Surrogate-model predictions

Formula, Method, Work of separation [J/m²]
P6_222 NbGe2(10-11)/P6/mmm LaCu2(0001) stack, surrogate r²SCAN+rVV10, 2.8
R-3m Bi(0001) on P63/mmc Tc(0001), surrogate r²SCAN+rVV10, 1.4
Fm-3m LiCl(100)/P6_3mc MgTe(10-10) stack, surrogate r²SCAN+rVV10, 0.3
Pca2_1 PtGeSe(100)/P-4m2 AlInAs2(001) [zincblende (100)] stack, surrogate r²SCAN+rVV10, 1.1